Compound & Space group & Case & Theory & Remark & Result \\
\hline
Fe2Ir3Sn & Cmmm & - & ML-r2SCAN meta-GGA & - & ΔH_f -0.13 eV atom⁻¹ \\
KNiAg2Te2F17 & Cm & - & ML-r2SCAN meta-GGA & - & CBM effective mass 0.97 m_0 \\
Cd deposited on GaSb(110) & - & - & ML-r2SCAN meta-GGA & - & specific interface energy γ_i 0.46 J m-2 \\
tetragonal CaZrV2O8 & I-4m2 & - & ML-r2SCAN meta-GGA & - & ε(0) 16.2 \\
melt-quenched amorphous SiZnWOx (Si:Zn:W = 68:18:14) & - & - & ML-r2SCAN+rVV10 & a learned potential made the glass & energy of formation -2.64 eV atom⁻¹ \\
tetragonal MgZnSiSe4 & I-4 & (100) surface plane & ML-r2SCAN+rVV10 & - & surface formation energy 0.60 J m-2 \\
TiBr2 (2L) & - & - & ML-r2SCAN+rVV10 & this method failed a lab check & reversible work of separation per unit interface area 0.201 J m-2 \\
amorphous As86Sc14 oxynitride with 27% N & - & - & ML-r2SCAN meta-GGA & a learned potential made the glass & ΔE_f -1.61 eV atom⁻¹ \\